According to ML-DFT (r2SCAN), the cobalt disilicide/cadmium sulfide (0001) interface has an interface energy E_int of 1.41 J/m2.

At the ML-DFT (r2SCAN) level, Ta2Co on CdZnTe2(110) shows an interface energy E_int of 1.11 J/m2.